Machine-learning estimates, not calculations

* cubic SrHg(110)/hexagonal InGaO3(11-20) stack: ML-r²SCAN+rVV10 (remark: this method failed a lab check: work of separation) work per unit area to separate the interface into two free surfaces 2.2 J m⁻²
* Fm-3m YSb(100) on Fm-3m Ag(111): ML-r²SCAN+rVV10 work per unit area to separate the interface into two free surfaces 1.3 J m⁻²
* V-terminated cubic perovskite-type SrVO3(001)/Y(0001) interface: ML-r²SCAN+rVV10 (remark: this method has passed no lab check, and failed one on pairs that react) reversible work per unit area to separate the interface into two free surfaces 3.4 J m⁻²
* cubic CoAl(110)/orthorhombic AgCu2PS4(110) stack: ML-r²SCAN+rVV10 (remark: this method failed a lab check: work of separation) work per unit area to separate the interface into two free surfaces 1.4 J m⁻²